Predictions of a model fitted to DFT

ML-r²SCAN+rVV10 run on monolayer BiOCl/NiSi2(110) finished: work per unit area to rigidly separate the interface = 0.27 J/m2
an ML model of a dielectric-dependent hybrid with spin–orbit coupling run on BaxPb1−xTiO3 (x = 0.5)/KTaxNb1−xO3 (x = 0.75) on a (001) SrTiO3 substrate (remark: this method failed a lab check) finished: conduction band discontinuity ΔE_c (positive if higher in KTa0.75Nb0.25O3) = -0.10 eV